Rough figures, taken from calculations and perturbed at random

anatase titanium(IV) oxide, Al_Ti–Mg_Ti center / approximate HSE06 (remark: the host may rearrange around Al_Ti–Mg_Ti(0); the host may rearrange around Mg_Ti(+1)) / E_bind for Al_Ti⁻¹ + Mg_Ti⁺¹ → (Al_Ti–Mg_Ti)⁰ (energy released on pairing): 1.49 eV
indium gallium zinc oxide (#10), F_i–H_i center, compositionally ordered alloy / approximate HSE06 / (+1/0) defect level above the top of the valence band: 0.81 eV
monoclinic hafnium(IV) oxide, P diffusing interstitially, charge state +5 / approximate r²SCAN / migration barrier in the (1 0 0) plane: 2.24 eV
zincblende aluminium arsenide (#216), O_As–O_As center / approximate HSE06 / E_bind for O_As⁺¹ + O_As⁺¹ → (O_As–O_As)⁺² (energy released on pairing): 0.09 eV
zincblende gallium monophosphide (#216), Cd_Ga–Cd_Ga center / approximate HSE06 / E_bind for Cd_Ga⁻¹ + Cd_Ga⁻¹ → (Cd_Ga–Cd_Ga)⁻² (energy released on pairing): -0.89 eV
rocksalt magnesium monoxide, B_Mg–V_O center / approximate HSE06 (remark: B_Mg–v_O can rearrange into a lower defect) / E_bind for B_Mg⁰ + V_O⁰ → (B_Mg–V_O)⁰ (energy released on pairing): 0.26 eV
cuprite red copper oxide, Mg_Cu–N_O center / approximate HSE06 (remark: Mg_Cu–N_O(0) has rearranged away from the named sites) / E_bind for Mg_Cu⁺¹ + N_O⁻¹ → (Mg_Cu–N_O)⁰ (energy released on pairing): 1.19 eV
wurtzite ZnO (P63mc), Cu on Zn's site next to In on Zn's site / approximate HSE06 / E_bind for Cu_Zn⁰ + In_Zn⁺¹ + e⁻ → (Cu_Zn–In_Zn)⁰ (energy released on pairing): 0.15 eV
zinc-blende GaAs (F-43m), Cu on Ga's site next to Ga on As's site / approximate HSE06 (remark: Cu_Ga–Ga_As(+2) can rearrange into a lower defect; Cu_Ga–Ga_As can rearrange into a lower defect) / (+2/0) defect level below the bottom of the conduction band: 0.84 eV
hafnon (hafnium(IV) silicate), N_O–Y_Hf center / approximate HSE06 (remark: the host may rearrange around N_O–Y_Hf(+1)) / E_bind for N_O⁺² + Y_Hf⁻¹ → (N_O–Y_Hf)⁺¹ (energy released on pairing): 0.95 eV
zinc telluride (#216), N_Te–V_Zn center / approximate HSE06 (remark: N_Te–v_Zn can rearrange into a lower defect) / E_bind for n-type limit, E_F = E_c (energy released on pairing): -1.11 eV
zincblende zinc monoselenide (#216), V_Zn / approximate HSE06 (remark: the host may rearrange around v_Zn(+1)) / (+1/0) defect level above the top of the valence band: -0.23 eV
rhombohedral lanthanum aluminium oxide, Sr_La–V_O center / approximate HSE06 / E_bind for p-type limit, E_F = E_v (energy released on pairing): 0.08 eV
beta-gallium sesquioxide, Ti_Ga–Zr_Ga center / approximate HSE06 / E_bind for n-type limit, E_F = E_c (energy released on pairing): 0.1 eV
rutile germanium(IV) oxide, diffusion of the Hf_Ge-V_Ge complex, charge state -4 / approximate HSE06 / [1 1 0] migration barrier: 3.38 eV
rutile SnO2 (P42/mnm), Sb on Sn's site next to a vacancy of Sn / approximate HSE06 (remark: Sb_Sn–v_Sn can rearrange into a lower defect) / (−2/−3) defect level above the top of the valence band: 2.73 eV